compound; symmetry; theory; remark; predicted energy band gap [eV]
Y2MgAs4W2O18; R-3m, #166; ML-HSE06; -; 2.6
CaCu4Au3O12; Im-3, #204; ML-HSE06; -; 0.0
NaCaLuH6; P-6, #174; ML-HSE06; -; 4.4
BaSrHfZrO6; P21, #4; ML-HSE06; -; 5.3
PbReO4I; Pmn21, #31; ML-HSE06; -; 3.1
RbNa2I3; Immm, #71; ML-HSE06; -; 4.6
LaAsO2(OH)2; C2/m, #12; ML-HSE06; -; 5.5
Cs2Rb3AgTa2O8; R3; ML-PBE0; -; 5.1
PdPo11S24; R-3, #148; ML-HSE06+D3; -; 1.0
Sr4Si4S13; P-1; ML-HSE06; -; 3.5
Rb12LiBe18BO26; I-4, #82; ML-HSE06; -; 5.3
Sr6CuBS7; P21/c, #14; ML-GW (G₀W₀@r2SCAN); -; 2.5
AgGaTe2; I-42d; ML-DD-RSH-CAM with spin-orbit coupling; -; 1.3
Al7V24RhO72; P-1, #2; ML-HSE06; -; 2.4
Be2CrIn4Ga2F15; Cc, #9; ML-HSE06; -; 2.6
Ca7Np8Re8AgGa48; F-43m, #216; ML-HSE06; -; 0.0
UCl4F; I4/m, #87; ML-HSE06; -; 3.4
Pr3CoNi2N9; P21/c; ML-HSE06; 4f levels left out; 0.0
NiHg6MnO8; P4/mmm; ML-HSE06; -; 0.1
Cs3In2Ga4Sb3As3; Pnma, #62; ML-HSE06; -; 0.5
Gd2Lu2Sb2O9; I4/m; ML-HSE06; -; 3.0
SrAg2GeS4; I222, #23; ML-GW (G₀W₀@HSE06); -; 1.8
Sr4CeO6; R-3c, #167; ML-HSE06; -; 4.4
Mg3Be5Hg3Te7Se4; R3, #146; ML-HSE06; -; 2.2